AlZnPS in Pmn21, #31, point defect Zn_{i}, in the growth that favours it most by ML-r2SCAN+rVV10 with HSE06 band edges (remark: further charges may be stable) -> formation energy (EF = Eg/2) 2.40 eV
Cd4ZrRb4Ge3P8 in Cc, #9 by ML-r2SCAN+rVV10 -> me* 0.80 m0
C8H20NiO8 in P-1, #2 by ML-HSE06, on the structure from r2SCAN+U -> ε∞ (HSE06) 2.40
Ag4GeTe4 in I-42m, #121 by ML-HSE06 -> electronic contribution to the dielectric constant 10.4
amorphous Sb16Si11Te73 by ML-r2SCAN+D3 (remark: a learned potential made the glass) -> estimated electronic gap not counting tail states 1.01 eV
Ti2CIr in P4/mmm, Ir migration by the vacancy mechanism, path: the easiest by ML-r2SCAN on a learned potential's paths -> diffusion barrier 2.61 eV
BaZnH4 in I41/amd by ML-r2SCAN -> εs 10.4
film of Ca(001) on SnO2(100) by ML-r2SCAN+rVV10 with HSE06 band edges -> n-type barrier height -0.73 eV
In0.1875Al0.125Ga0.6875As/ZnMgS (18.75% Zn) heterostructure, coherently strained to (110)-oriented Ge by ML-HSE06 + spin-orbit coupling (remark: this method failed a lab check) -> VBO (first layer − the second layer) 2.42 eV
Na3Ga3Te2O12 in Ia-3d by ML-r2SCANh (remark: without LO-TO splitting) -> top zone-centre optical mode 843 1/cm
RbCdCl3 in Pnma by ML-r2SCAN+rVV10 (remark: without LO-TO splitting) -> top zone-centre optical mode 263 1/cm
LaCd(100) [Pm-3m] deposited on Cu2O(110) [Pn-3m], lattice match 2 by ML-r2SCAN+rVV10 (remark: this method failed a lab check) -> work per unit area to separate the interface into two free surfaces 4.02 J/m²
TiHfYN in P63/mmc, #194, (10-10) facet by ML-r2SCAN -> E_vac − EF 3.43 eV
LiTa6O6 in P4/mmm, (101) surface by ML-r2SCAN+rVV10 -> surface energy γ 2.26 J/m²
Ni(100)/monolayer ZrNCl junction by ML-r2SCAN+rVV10 -> Wad (unrelaxed) 0.54 J/m²
ZnS in P63mc, #186, point defect Vac_{S} by ML-HSE06 (remark: further charges may be stable) -> (0/-1) level relative to the valence band maximum 3.05 eV